## Al5NaS8 (F-43m)
ML-DFT (r2SCAN) results
electron band mass: 0.35 m0

## Ca3Li3P22 (R3)
ML-DFT (r2SCAN) results
electron band mass: 2.9 m0

## Cu3O6Se (P21)
ML-DFT (r2SCAN) results
electron band mass: 2.73 m0

## Br3CoF3H2K2Tl2 (P-1)
ML-r2SCAN+rVV10 results
electron band mass: 15.3 m0

## Bi2CaTe4 (R-3m)
ML-r2SCAN, without spin-orbit coupling, over all directions results
electron band mass: 0.225 m0

## H4I16In3Tl (I-4)
ML-r2SCAN+rVV10 results
electron band mass: 1.22 m0

## Gd4Rh4S11 (Pbam)
ML-r2SCAN+U results
electron band mass: 0.98 m0

## LaNaOTe (P4/nmm)
ML-r2SCAN+rVV10 results
electron band mass: 0.94 m0